Approximate values from a learned model for real and hypothetical materials (not first-principles results)

Q: What does ML-r²SCAN+rVV10 give for CuAu (101)/BaO-terminated BaZrO3 (001) (remark: this method failed a lab check)?
A: The ideal work of separation (W_sep) is 0.80 J/m^2.